Estimated by a model fitted to DFT

{"formula": "ruthenium dioxide (100) with a magnesium diboride (10-11) overlayer", "xc": "estimated r2SCAN+rVV10", "work of separation [J/m²]": 4.24}
{"formula": "cadmium telluride (100) with an arsenic(0001) overlayer", "xc": "estimated r2SCAN+rVV10", "remark": "this method failed a lab check: work of separation", "work of separation [J/m²]": 0.31}
{"formula": "P-3m1 CaMg2N2(0001) on P-3m1 MgBe2N2(0001)", "xc": "estimated r2SCAN+rVV10", "work of separation [J/m²]": 0.54}
{"formula": "KYS2(10-14) with a Ti3InN(100) overlayer", "xc": "estimated r2SCAN+rVV10", "remark": "this method failed a lab check: work of separation", "work of separation [J/m²]": 1.29}